Neural-network predictions for known or invented materials (not calculations)

Task: estimate the ML-DFT (r2SCAN) result for Fe4CuNi9MoPd9 in P-3, trigonal.
Answer: predicted band gap 0.00 eV

Q: What does ML-DFT (r2SCAN) give for CaBe4Zn3Sb4P4 in P-1, triclinic?
A: The predicted band gap is 0.38 eV.

Q: What does ML-DFT (r2SCAN) give for Ca2SiTe4 in Pnma, orthorhombic?
A: The predicted band gap is 1.81 eV.

Q: What does ML-r²SCAN+rVV10 give for Na4Ho3ScTe8 in R-3m, rhombohedral (remark: 4f levels left out)?
A: The predicted band gap is 1.29 eV.

Task: estimate the ML-DFT (r2SCAN) result for ScNiNb2B in P4/mmm, tetragonal.
Answer: predicted band gap 0.00 eV

Task: estimate the ML-DFT (r2SCAN) result for Ca4La12IrC3 in P21/c, monoclinic.
Answer: predicted band gap 0.00 eV

Q: What does ML-DFT (r2SCAN) give for ZrSc10SbSe10 in Cm?
A: The predicted band gap is 0.00 eV.

Task: estimate the ML-r²SCAN+rVV10 result for CrCdAsPbS6 in Cm, monoclinic.
Answer: predicted band gap 0.91 eV